Neither calculated nor measured, every value below is a machine-learned model's estimate of what the named method would find. Some random noise has been added.

As for As occupying one Ge site where amorphous Tm0.9Zn0.1O1.45 meets Ge(001) (remark: an idealized interface; a learned potential made the glass), the minimum segregation energy (interface minus semiconductor interior, at the most favourable site) with ML-estimated r2SCAN comes out at -0.47 eV.
The ML-estimated r2SCAN data give the interfacial segregation energy (energy at the preferred interface site, taking the semiconductor interior as zero) for an extra Zr atom between lattice sites at the plane of contact between Fe3Si (D03) and Si(111) (remark: an idealized interface) as -3.7 eV.
Property: segregation energy per dopant atom; system: Pt at an interstitial site sitting between the Pt2Ge film and the Si(001) surface (remark: an idealized interface); ML-estimated r2SCAN value: about -2.3 eV.
Checked the ML-estimated r2SCAN segregation energy (negative when the best interface site is more stable than a site inside the semiconductor) for the Cr_i defect in the interfacial region of amorphous HfSiO4/Si(001) (remark: an idealized interface; a learned potential made the glass) and got about 0.2 eV.
Applied to the Ru_i defect located at the SiGe(110)/VIr3 (relaxed from COD 1538096) boundary (remark: an idealized interface), ML-estimated r2SCAN gives the segregation energy per dopant atom as -1.3 eV.
With exchange and correlation described by ML-estimated r2SCAN, the segregation energy (best interface site versus semiconductor bulk, negative values favour pile-up) for an interstitial S atom placed at the Cr3Si-on-SiGe(001) interface (remark: an idealized interface) is about -2.3 eV.
Checked the ML-estimated r2SCAN dopant segregation energy (best interface site relative to the semiconductor interior, negative if the interface is preferred) for the LaPd3/Si(001) heterointerface hosting an interstitial Ag atom (remark: an idealized interface) and got -2.5 eV.
For the Sc2Pt (relaxed from COD 2106085)/Si(111) interface with one Zr atom in an interstitial position (remark: an idealized interface), the segregation energy expected from ML-estimated r2SCAN is -0.73 eV.
ML-estimated r2SCAN predicts the segregation energy (dopant energy at the best interface site minus that inside the semiconductor) for the Bi-on-Si substitution at the amorphous Al0.6Ti0.4O1.7/Si(001) interface (remark: an idealized interface; a learned potential made the glass) to be -0.7 eV.
We consider one Sc atom in an interstitial position at the SiGe(001) face beneath a layer of ScB2 (remark: an idealized interface), for which the ML-estimated r2SCAN segregation energy per atom (most stable interface position minus a position inside the semiconductor) is -1.9 eV.
For substitutional As on the Si site at the interface between Ir2Si and Si(111) (remark: an idealized interface), the bulk-to-interface transfer energy (dopant energy at the best interface site minus that in the semiconductor) expected from ML-estimated r2SCAN is -1.3 eV.
Applied to a single Bi atom replacing Si at an interface site in the Ga (α-gallium)/Si(110) stack (remark: an idealized interface), ML-estimated r2SCAN gives the minimum segregation energy (interface minus semiconductor interior, at the most favourable site) as about -1.4 eV.
Within the ML-estimated r2SCAN approximation, the segregation energy (minimum dopant energy over interface sites minus its energy within the semiconductor) for the In_Si substitutional defect at the buried interface of NbB-covered Si(111) (remark: an idealized interface) takes the value -1.5 eV.
For the Au interstitial located at the Si(110)/IrSi boundary (remark: an idealized interface), the ML-estimated r2SCAN segregation energy (dopant energy at the best interface site minus that inside the semiconductor) is -2.2 eV.
Modelling a single Ti interstitial at the buried interface of EuSi2-covered SiGe(001) (remark: an idealized interface) with ML-estimated r2SCAN, one finds that the best-site segregation energy (interface minus semiconductor interior) is about -2.1 eV.
For a system consisting of one As atom in place of a host Ge atom at the plane of contact between LaSi2 and Ge(001) (remark: an idealized interface), the ML-estimated r2SCAN segregation energy (best interface site versus semiconductor bulk, negative values favour pile-up) is -1.64 eV.
